# Properties predicted by machine learning (not first-principles results)

| crystal | theory | remark | conduction band lineup (In0.875Al0.125As measured from In0.6875Ga0.3125As) [eV] |
|---|---|---|---|
| InGaAs (In fraction 0.6875)/InAlAs (In fraction 0.875) heterojunction (substrate: InAs(001)) | ML-HSE06 + spin-orbit coupling | this method failed a lab check | 0.2 |